Learned estimates of DFT results.

crystal, symmetry, case, functional, remark, result
monolayer GaS on Ir(110), -, -, ML-r²SCAN+rVV10 with HSE06 band edges, this method failed a lab check, n-type barrier height 0.93 eV
amorphous Zr67Si27Ti6 oxide, -, -, ML-r2SCAN, a learned potential made the glass, static dielectric constant 16.4
WRh24Hf, No. 166, -, ML-r2SCAN, -, electrical resistivity at 300 K 16.9 μΩ-cm
ZrTe2/1L BiOBr, -, -, ML-r²SCAN+rVV10, -, unrelaxed W_sep 0.21 J/m2
Rh2CaBaSi2, No. 164, -, ML-r2SCAN, -, ΔEf -0.79 eV/atom
M-type holmium tantalate, -, W_{Ta} center, ML-r²SCAN with HSE06 band edges, further charges may be stable; 4f levels left out, (0/-) thermodynamic transition level above the valence band edge 4.58 eV
AgCu2P2, No. 63, -, "ML-r²SCAN+rVV10, quasi-harmonic to first order", -, mean linear thermal expansion coefficient at room temperature from r2SCAN 15.9 ×10⁻⁶ K⁻¹
CrCa2O5, No. 67, carriers: holes, "ML-HSE06 with spin-orbit coupling where it matters, averaged at 300 K, over all directions", -, average hole effective mass (HSE06) 2.18 m0
VMgBaF6, No. 123, -, ML-r²SCAN+U, -, hole mass 32.3 m0
LiYF4(101)/TiAl(101) interface, -, -, ML-r²SCAN+rVV10 with HSE06 band edges, -, n-type barrier height 3.34 eV
"melt-quenched amorphous germanium-silicon-antimony-tellurium (40 at.% Ge, 29 at.% Si, 17 at.% Sb and 14 at.% Te)", -, -, ML-r²SCAN with HSE06's shift, a learned potential made the glass; this method failed a lab check, estimated Tauc band gap 0.44 eV
WZnO3F2, No. 63, "Al_{Zn} center, at the chemical potential limit most favorable to the defect", ML-r²SCAN with HSE06 band edges, further charges may be stable, defect formation energy at mid-gap -0.87 eV
"cubic LaH2(111)/hexagonal ZnO(11-20) interface, coincidence cell 3", -, -, ML-r²SCAN+rVV10 with HSE06 band edges, this method failed a lab check, n-type barrier height -0.18 eV
V4Be4O11, No. 1, (100) slab, ML-r2SCAN, -, surface energy per unit area 1.38 J/m2
melt-quenched amorphous Si24.2Sr16.8O46.6N12.4, -, -, ML-r²SCAN+rVV10, a learned potential made the glass, density 3.52 g/cc
Ni15Co2Y2, No. 129, -, ML-r2SCAN, -, plasma frequency ωp 3.43 eV
monolayer PdSe2 on Ti2CCl2, -, -, ML-r²SCAN+rVV10, -, unrelaxed W_sep 0.22 J/m2
LaAgSe2, P21/c, "La vacancy, in the growth that favours it most", ML-r²SCAN with HSE06 band edges, further charges may be stable, defect formation energy at mid-gap 1.03 eV
magnesium molybdate (MgMoO4), No. 65, "neutral V_{O} center, μ_O at the O-rich limit", ML-r2SCAN, -, ΔEf 3.45 eV
LaAlO3(10−14)/Y(0001) interface, -, -, ML-r²SCAN+rVV10, this method failed a lab check, ideal work of separation (W_sep) 1.92 J/m2
UHBr2, No. 194, -, ML-r²SCAN+rVV10, without LO-TO splitting, ω_max(Γ) 987 1/cm
wurtzite-derived Mg2PN3, -, Cu_{Mg} center, ML-HSE06, further charges may be stable, (0/-) thermodynamic transition level above the valence band edge 1.69 eV
Sc3CoC4/β-Ga2O3(001) Schottky junction, -, -, ML-r²SCAN with HSE06 band edges, this method failed a lab check, n-type barrier height -0.12 eV
"LuTa/a-HfSiO4 gate stack, interfacial oxygen 7 nm⁻²", -, -, ML-r2SCAN, a learned potential made the glass; this method failed a lab check, EWF 3.67 eV
Fe4Co, C2/m, (100) surface, ML-r2SCAN, -, r²SCAN adsorption energy of H2O -0.56 eV
Pm2GaInO6, No. 15, 300 K, ML-r2SCAN, -, phonon thermal conductivity of the isotopically pure crystal 3.3 W/(m K)
MoInBaKO6, No. 216, V_{O} center, ML-r²SCAN with HSE06 band edges, further charges may be stable, (+/0) thermodynamic transition level above the valence band edge 3.21 eV
AgCuZnSiSe4, I-4, (100) surface, ML-r2SCAN, -, surface energy per unit area 0.49 J/m2
C10H14CoN8O2, P-1, -, ML-r²SCAN+rVV10, -, ΔEf -0.12 eV/atom
Zn2HgMg2S5, No. 14, (011) slab, ML-r²SCAN+rVV10, -, ionization potential 6.30 eV
"melt-quenched amorphous arsenic-antimony-tellurium (40 at.% As, 15 at.% Sb and 45 at.% Te)", -, -, ML-r²SCAN+D3, a learned potential made the glass, estimated band gap excluding tail states 0.99 eV
BiFeS, No. 14, "(001) slab, from the bulk band edges", ML-r2SCAN, -, ionization potential 4.49 eV